Surrogate-model predictions

At the ML-predicted r²SCAN+rVV10 level, B2 ErMg(110) on top of ferroelectric orthorhombic HfO2(100) (remark: this method failed a lab check: work of separation) shows a W_sep of 2.01 J m-2.

According to ML-predicted r²SCAN+rVV10, β-Mo2N(101) on top of cubic LaMg2(100) has a W_sep of 3.36 J m-2.

According to ML-predicted r²SCAN+rVV10, I4/mmm TaNi2(001) on R-3m PdCoO2(01-12) has a W_sep of 2.83 J m-2.

According to ML-predicted r²SCAN+rVV10, Co(0001) on top of Ti-terminated Ti2AlC(0001) (remark: this method has passed no lab check, and failed one on pairs that react) has a W_sep of 4.83 J m-2.